Crystal; Space group; Case; Method; Result
C1 F6 Hf2 N2; Pnma, No. 62; T/K = 300; ML-r²SCAN; isotopically pure lattice thermal conductivity 2.40 W/(m K)
In1 Na5 Se4; P21/m, No. 11; -; ML-r2SCAN+rVV10; mean lattice thermal conductivity with one isotope of each element at 300 K by the Boltzmann equation in r2SCAN 0.67 W/(m K)
Al2 O6 Ti1 Zn1; R3, No. 146; T/K = 300; ML-r2SCAN+U; isotopically pure lattice thermal conductivity 7.9 W/(m K)
O6 Sr1 Te1 Ti1; P-31c, No. 163; T/K = 300; ML-r²SCAN; isotopically pure lattice thermal conductivity 5.9 W/(m K)
Ba2 Br14 Ce2 Sr1; P4/n, No. 85; T/K = 300; ML-r2SCAN+rVV10; isotopically pure lattice thermal conductivity 0.51 W/(m K)
Al2 Se4 Zn1; P21, No. 4; -; ML-r²SCAN; mean lattice thermal conductivity with one isotope of each element at 300 K by the Boltzmann equation in r2SCAN 6.9 W/(m K)
Mo3 O8 Ti1 Zn1; P-1, No. 2; T/K = 300; ML-r2SCAN+U; isotopically pure lattice thermal conductivity 7.5 W/(m K)
Mg5TeSe3S; P21; -; ML-r2SCAN+D4; mean lattice thermal conductivity with one isotope of each element at 300 K by the Boltzmann equation in r2SCAN 9.1 W/(m K)
Cs1 Fe2 Se3; Cmcm, No. 63; T/K = 300; ML-r2SCAN+rVV10; isotopically pure lattice thermal conductivity 1.34 W/(m K)
Fe5 Ga3 O12; P1, No. 1; temperature: 300; ML-r²SCAN; mean lattice thermal conductivity with one isotope of each element at 300 K by the Boltzmann equation in r2SCAN 9.6 W/(m K)
Li2CaO2; Immm; at 300 K; ML-r2SCAN+U; isotopically pure lattice thermal conductivity 11.7 W/(m K)
La1 S3 Sb1; P21/c, No. 14; -; ML-r²SCAN; mean lattice thermal conductivity with one isotope of each element at 300 K by the Boltzmann equation in r2SCAN 0.96 W/(m K)
Ca1 Co2 Mg2 O10 Sr1 Y2; P4mm, No. 99; T/K = 300; ML-r2SCAN+U; isotopically pure lattice thermal conductivity 4.6 W/(m K)
Ag1 Ba1 F15 N3 Y1; P1, No. 1; -; ML-r²SCAN; mean lattice thermal conductivity with one isotope of each element at 300 K by the Boltzmann equation in r2SCAN 0.56 W/(m K)
ScNbO4; Pnc2; at 300 K; ML-r2SCAN+U; isotopically pure lattice thermal conductivity 8.1 W/(m K)
B3 Ge2 Na2 O14 Y3; Ibca, No. 73; T/K = 300; ML-r²SCAN; isotopically pure lattice thermal conductivity 2.57 W/(m K)